Machine-learning estimates, not calculations

We ran ML-HSE06 on a N atom occupying an O site paired with a N atom at an interstitial site in monoclinic HfO2 (P21/c) and found that its binding energy for N_O(+2) + N_i(+2) → N_O–N_i(+4) is 0.96 eV.

When a complex of a Be substitutional on Si and a vanadium substitutional on Si in 4H-SiC is calculated with ML-predicted DFT-HSE06, the binding energy for (Be_Si–vanadium_Si) (q = -1) from Be_Si (q = -1) + vanadium_Si (q = 0) (> 0 is attractive) is 1.14 eV.